# Output of a DFT surrogate (not first-principles results)

ML-r²SCAN + SOC gives Sr4Bi3F17 (P1) a r2SCAN gap with the coupling of 4.66 eV.

ML-r²SCAN + SOC predicts that magnesium gallium technetium oxide (Mg₂Ga₂Tc₂O₉) (P3̄c1) has a r2SCAN gap with the coupling of 2.09 eV.

ML-r²SCAN + SOC predicts that ScBaBO₄ (P1̄) has a r2SCAN gap with the coupling of 4.48 eV.

ML-r²SCAN + SOC predicts that sodium cadmium tin selenide (Na₂CdSnSe₄) (I4̄2m) has a r2SCAN gap with the coupling of 1.60 eV.

ML-r²SCAN + SOC predicts that TlLi₂I₂Br (P2₁/c) has a r2SCAN gap with the coupling of 3.39 eV.

ML-r²SCAN + SOC gives GaO(OH) (Pnma) a r2SCAN gap with the coupling of 4.31 eV.

ML-r²SCAN + SOC predicts that AlAgGeO₄ (I4̄) has a r2SCAN gap with the coupling of 2.17 eV.

ML-r²SCAN + SOC gives indium tin oxide (In₂Sn₂O₇) (P2₁/c) a r2SCAN gap with the coupling of 1.68 eV.